compound	symmetry	case	functional	remark	transition level ε(1-/0) measured from the VBM [eV]
Zn3MgSe4	No. 121	Zn on the Se site	ML-DD-RSH-CAM	further charges may be stable	3.04
Ac3CoO6	No. 36	Ac vacancy	ML-HSE06	further charges may be stable	1.16
Ca3Ga2As4	No. 15	As vacancy	ML-HSE06	further charges may be stable	0.57
K2LiV5Zn4O18	P212121	Li vacancy	ML-r2SCAN with HSE06 band edges	further charges may be stable	1.21
BP	P63mc	Mg on B's site	ML-r2SCAN with HSE06 band edges	further charges may be stable	0.27
Cs5Cr2S6	No. 1	S on the Cr site	ML-HSE06	further charges may be stable	1.02
Na2VZn2PO8	P2/c	interstitial Na	ML-DD-RSH-CAM	further charges may be stable	6.16
Sc6TeO12	No. 148	substitutional Zr on the O site	ML-HSE06	further charges may be stable	3.95